# Surrogate-model predictions for real and hypothetical materials

With ML-r²SCAN+U, we obtain for monoclinic Ca₂SnVO₆ (P2₁/c) (remark: without LO-TO splitting) a highest phonon wavenumber at q = 0 (without LO–TO splitting) of 756 cm⁻¹.